| crystal | symmetry | case | theory | result |
|---|---|---|---|---|
| CaHfIrO6(10-10) slab | P-31c | - | ML-r2SCAN meta-GGA | surface energy per unit area 1.1 J m-2 |
| Y3VO7 | P-1 | V and Y on each other's sites, charge: 0 | ML-r2SCAN meta-GGA | antisite pair formation energy (nearby sites) 2.3 eV |
| LaYbNiN | Immm | (011) surface | ML-r2SCAN meta-GGA | work function Φ 2.5 eV |
| Mo with Tc in solid solution (650 K) | - | - | ML-r2SCAN meta-GGA | ΔG_seg at grain boundaries -0.4 eV |